Approximate values: calculated results with some random noise added.

The short answer is that the approximate r²SCAN highest solute-jump saddle-point energy Esp for diffusion of the Ca_{Zn}-V_{Zn} complex in cubic zinc telluride (ZnTe) (F-43m, #216, zinc-blende, doubly negative) is 0.59 eV.
In the case of the Bi_{Ge}–As_{Ge} complex in germanium-I, the metastable (2+/+) thermodynamic transition level below the conduction band edge from approximate HSE06 is about 0.72 eV.
The approximate HSE06 prediction for the E(Ga site, bulk Al0.25Ga0.75N) − E(main interface site) of Al- or Ga-site Sc at the Al0.25Ga0.75N-on-GaN(0001) interface (2.85 x 10^14 cm^-2) is about -0.06 eV.
Question: For substitutional Sb on the Si site (site 1, 4 Ti and 3 Ge neighbors) in the amorphous Ti0.62(Si,Ge)0.38 contact film on Si0.5Ge0.5 (sample 3), what is the electron injection barrier shift in approximate HSE06 + SOC? Answer: 0.1 eV.
Next is Ga substituting for Si on the film side of the interface between Si and amorphous Ti0.50Si0.50 (sample 2, site 5, coordinated by 6 Ti and 3 Si), where approximate HSE06 (VASP, unrelaxed, k points: 2) puts the energy change on segregation from the bulk at about -0.53 eV.
We consider the O-doped Ru (10-14) GB (interstitial site 1), for which the approximate r2SCAN (Ansatz, on a learned potential's structure, grain ang: 14, mesh ang: 32, relaxed ang: 10) segregation energy per defect is -2.48 eV.
[approximate HSE06 + SOC] The electron injection barrier shift for Al in place of Ge in the film of an a-Ti0.50(Si,Ge)0.50-on-Si0.5Ge0.5 contact (site 15 of wide sample 4, coordination 5 Ti + 2 Ge + 2 Si) is 0.09 eV.
Question: For substitutional Sb on Si site 13 (4 Ti, 1 Ge and 2 Si neighbors) in the amorphous Ti0.33(Si,Ge)0.67 contact layer on Si0.5Ge0.5 (sample 1), what is the electron injection barrier shift in approximate r2SCAN (VASP, relaxed)? Answer: 0.0 eV.
At the approximate HSE06 + SOC level, the electron injection barrier shift for substitutional B on Ge site 3 of plane 3, with 2 Ge and 2 Si nearest neighbors, in sample 3 of an amorphous Ti0.50(Si,Ge)0.50 contact to Si0.5Ge0.5 is 0.4 eV.
When In0.375Ga0.625As/InAs0.0625P0.9375 on In0.375Ga0.625As(110) is treated with approximate HSE06 + SOC, the conduction band offset of the second layer with respect to the first layer is about 0.2 eV.
Going by approximate r2SCAN+rVV10, the energy per unit area to separate the interface into unrelaxed slabs for MoSi2(110)/1L-WSe2 should be about 0.22 J/m2.
For reference, the approximate r²SCAN acceptor ionization energy (0/-) for the V_{O}–Al_{Sc} complex in bixbyite scandium oxide is about 4.2 eV.
With exchange and correlation described by approximate r²SCAN, the (2+/+) thermodynamic transition level above the valence band edge for Sr_{Hf} in monoclinic hafnium oxide (P2_1/c, #14) (remark: the host may rearrange around Sr_Hf(+2); the host may rearrange around Sr_Hf(+1)) is about 0.31 eV.
Entry for the V_{O}–W_{Hf} complex in baddeleyite-type hafnium oxide: approximate r²SCAN (4+/3+) thermodynamic transition level above the valence band edge = about 1.70 eV.
Note on In on Cd's site next to interstitial H in zinc-blende CdTe (F-43m): E_bind for neutral defects (isolated defects minus complex) with approximate HSE06 is about 1.07 eV.
Turning to C on O's site next to N on O's site in beta-Ga2O3 (C2/m), the approximate HSE06 E_bind for n-type limit, EF = Ec (isolated defects minus complex) amounts to about 1.57 eV.
